Estimates, from a fitted model

For each compound: ML-estimated bulk modulus B [GPa]; ML-estimated Debye temperature Θ_D [K]; ML-estimated isotropic shear modulus [GPa]
Ni<sub>3</sub>Si<sub>0.32</sub>Ge<sub>0.68</sub>Sb<sub>2</sub> = 126 309 54
Na<sub>3</sub>Pr<sub>2</sub>SeF<sub>13</sub> = 45.5 306 20.3
Gd<sub>2</sub>Na<sub>2</sub>Co = 22.6 164 10.6
BaSnSe0.08O2.92 = 164 491 93
BaMgSi2O6 = 80 475 47.0
LaAl<sub>2</sub>Zn<sub>10</sub> = 85 364 51
LaAl<sub>0.2</sub>Ni<sub>4.8</sub> (P6/mmm) = 138 371 61
SrAs2 = 41.6 243 24.1
Gd<sub>2</sub>Al<sub>0.85</sub>Sn<sub>0.15</sub> = 51 220 29.6
ZrSiPd (P4/nmm) = 170 441 94
ZrGe<sub>12</sub>Ir<sub>4</sub> = 147 292 53
LiSc<sub>0.99</sub>Cr<sub>0.01</sub>SiO<sub>4</sub> = 129 710 71
Ho<sub>7</sub>Mn<sub>3</sub>AgTe<sub>2</sub>S<sub>12</sub> = 68 243 28.5
BaBe<sub>3</sub>Nb<sub>4</sub>O<sub>14</sub> = 106 465 61
V<sub>0.97</sub>Sb<sub>0.6</sub>Hg<sub>1.4</sub> = 63 173 30.9
Mn2NbVO6 = 157 476 63
Al8Au4Pr = 115 315 52
TiZn<sub>3</sub>SnMo<sub>3</sub>O<sub>16</sub> = 90 384 36.1
In<sub>2</sub>Bi<sub>2</sub>I<sub>2</sub>O<sub>5</sub> = 55 210 26.4
Er<sub>2</sub>SrAl<sub>2</sub>S<sub>7</sub> = 58 301 29.6
Nb<sub>0.11</sub>Mo<sub>0.89</sub>B<sub>2</sub> = 288 784 196
AgBSe<sub>2</sub> = 69 213 19.7
K<sub>0.15</sub>Rb<sub>0.85</sub>ScCr<sub>2</sub>O<sub>8</sub> = 29.6 302 17.5
Nd<sub>2</sub>Pb<sub>4</sub>N<sub>6</sub>C = 62 215 28.1
Si<sub>4</sub>Sr<sub>15</sub> = 18.8 174 9.0
Nd<sub>1.5</sub>Bi<sub>0.5</sub>O<sub>3</sub> = 110 321 46.6
LaCuGa = 64 235 26.0
Ba2Ni3O7Tb = 118 365 60
Mn5Sn0.66P0.34B2 = 143 502 97
MnO<sub>3</sub>Tc = 164 486 67
DyGa<sub>2</sub>Co (Cmcm) = 100 307 49.0
La0.178Ho0.712Fe4Sb12.02 = 89 302 56